These calculated values have been blurred a little, so none is exact

[approximate HSE06] α-quartz SiO2, Mg_Si-N_O complex (remark: Mg_Si–N_O can rearrange into a lower defect; the host may rearrange around Mg_Si(0)): pair binding energy at total charge +1 = 4.27 eV
[approximate HSE06] monoclinic HfO2, N on O's site next to interstitial Li: binding energy (positive if they attract) (N_O(+1) + Li_i(+1) → N_O–Li_i(+2)) = -0.15 eV
[approximate HSE06] diamond cubic Si, Au on Si's site next to interstitial O: complex binding energy for total charge +1 = 0.55 eV
[approximate HSE06] 4H-SiC, complex of O substituting for C and one O atom in place of a host C atom at nearest-neighbour separation: defect-pair binding energy for O_C(0) + O_C(0) + e⁻ → O_C–O_C(-1) = 1.52 eV
[approximate HSE06] wurtzite AlN (P63mc), complex of a Be_Al substitution and Ge at an Al site: binding energy of the complex formed via Be_Al(-1) + Ge_Al(-1) → Be_Al–Ge_Al(-2) = -0.53 eV
[approximate HSE06] alpha-Al2O3, Zn on the Al sublattice next to C occupying one Al site (remark: C_Al–Zn_Al(-3) has rearranged away from the named sites; the host may rearrange around C_Al–Zn_Al(-3); the host may rearrange around C_Al(-2)): stabilization energy of the pair in C_Al(-2) + Zn_Al(-1) → C_Al–Zn_Al(-3) = -0.02 eV